Estimated by a model fitted to DFT

At the ML-predicted r²SCAN+rVV10 level, the tetragonal CdZnTe2(100) [zincblende (110)]/cubic Li2Te(110) interface shows a work of separation (WoS) of 0.76 J/m².

At the ML-predicted r²SCAN+rVV10 level, the L21 Co2FeSi(110)/orthorhombic Pd7Se4(100) interface shows a work of separation (WoS) of 2.79 J/m².